ML estimates for materials that may not exist.

ML-r²SCAN+rVV10 with HSE06 band edges gives orthorhombic PtSi(100) on cubic PbS(100) (remark: this method failed a lab check) an electron barrier height of 0.0 eV. ML-r²SCAN+rVV10 with HSE06 band edges gives hexagonal TiSe(10-10) on tetragonal AlGaAs2(100) [zincblende (110)] (remark: this method failed a lab check) an electron barrier height of 1.0 eV. ML-r²SCAN+rVV10 with HSE06 band edges gives cubic Fe4N(110) on hexagonal BN(0001) (remark: this method failed a lab check) an electron barrier height of 2.0 eV. ML-r²SCAN+rVV10 with HSE06 band edges predicts that bcc Ta(110) on rhombohedral InF3(10-14) (remark: this method failed a lab check) has an electron barrier height of 0.6 eV.